ML estimates (not first-principles results):

Calculations on S migration by the vacancy mechanism in La3FeInS7 (Cm) (charge: -2, path: the easiest) with ML-r2SCAN on a learned potential's paths yield a migration energy barrier of 0.67 eV.

With ML-r2SCAN+rVV10 on a learned potential's paths, we obtain for Mg migration by the vacancy mechanism in MgBaSe2 (Pmc21) (charge: 2, path: the easiest) a migration energy barrier of 0.97 eV.

Calculations on migration of the sulfur interstitial in Zn4SeS3 (P-43m) (path: the easiest) with ML-HSE06 on a learned potential's paths yield a migration energy barrier of 0.56 eV.

Calculations on migration of the nitrogen vacancy in zinc-blende AlN (ion charge: -3, path: the easiest) with ML-r2SCAN on a learned potential's paths yield a migration energy barrier of 3.19 eV.

Calculations on migration of the mercury vacancy in Hg8Ir2Ru3O16 (Pmma) (path: the easiest) with ML-r2SCAN on a learned potential's paths yield a migration energy barrier of 0.85 eV.

With ML-r2SCAN on a learned potential's paths, we obtain for migration of the titanium vacancy in ScAlTiO5 (P-1) (ion charge: 2, path: the easiest) a migration energy barrier of 2.22 eV.

With ML-HSE06 on a learned potential's paths, we obtain for migration of the barium interstitial in BaCl2 (R-3m) (ion charge: 2, path: the easiest) a migration energy barrier of 0.93 eV.

With ML-r2SCAN on a learned potential's paths, we obtain for migration of the lanthanum interstitial in La2Pd3Zn (Fmmm) (path: the easiest) a migration energy barrier of 0.68 eV.

With ML-HSE06 on a learned potential's paths, we obtain for Cu migration by the vacancy mechanism in YInCuAgTe2Se2 (I-42d) (charge: 1, path: the easiest) a migration energy barrier of 0.69 eV.

Calculations on migration of the oxygen vacancy in TiO2 (P42/mnm) (ion charge: -2, path: the easiest) with ML-r2SCAN on a learned potential's paths yield a migration energy barrier of 1.07 eV.

With ML-r2SCAN on a learned potential's paths, we obtain for migration of the platinum vacancy in CoPt3 (Pbcn) (path: the easiest) a migration energy barrier of 1.24 eV.

With ML-r2SCAN on a learned potential's paths, we obtain for migration of the sulfur vacancy in Au7Sb4S4 (C2/m) (path: the easiest) a migration energy barrier of 1.40 eV.

Calculations on Pt migration by the vacancy mechanism in PtP2 (P43212) (charge: 2, path: the easiest) with ML-r2SCAN on a learned potential's paths yield a migration energy barrier of 2.98 eV.

With ML-HSE06 on a learned potential's paths, we obtain for migration of the antimony interstitial in PbAlSbO6 (P-31c) (ion charge: 2, path: the easiest) a migration energy barrier of 1.65 eV.

Calculations on migration of the zinc interstitial in Zn (Fm-3m) (path: the easiest) with ML-r2SCAN on a learned potential's paths yield a migration energy barrier of 0.01 eV.

Calculations on migration of the selenium interstitial in CdZn3Se4 (P-43m) (path: the easiest) with ML-HSE06 on a learned potential's paths yield a migration energy barrier of 0.37 eV.

With ML-r2SCAN on a learned potential's paths, we obtain for migration of the erbium vacancy in Er2Fe12P7 (Pm) (path: the easiest) a migration energy barrier of 2.53 eV.

Calculations on migration of the niobium interstitial in Ta4NbC3 (P63/mmc) (path: the easiest) with ML-r2SCAN on a learned potential's paths yield a migration energy barrier of 0.78 eV.

With ML-HSE06 on a learned potential's paths, we obtain for migration of the fluorine interstitial in Cs4AlCdHPbF10 (Fm-3m) (ion charge: -1, path: the easiest) a migration energy barrier of 0.31 eV.

With ML-r2SCAN on a learned potential's paths, we obtain for migration of the boron vacancy in MgB2 (P6/mmm) (path: the easiest) a migration energy barrier of 2.06 eV.

Calculations on migration of the boron vacancy in RuB (Cmcm) (path: the easiest) with ML-r2SCAN on a learned potential's paths yield a migration energy barrier of 0.84 eV.

Calculations on migration of the aluminum interstitial in AlSn (P63/mmc) (path: the easiest) with ML-r2SCAN on a learned potential's paths yield a migration energy barrier of 0.31 eV.

With ML-r2SCAN on a learned potential's paths, we obtain for migration of the selenium vacancy in LaY5Ta2FeSe12 (R3m) (path: the easiest) a migration energy barrier of 1.44 eV.

Calculations on Mn migration by the vacancy mechanism in MnFe2O5 (Pnnm) (charge: 3, path: the easiest) with ML-r2SCAN on a learned potential's paths yield a migration energy barrier of 1.86 eV.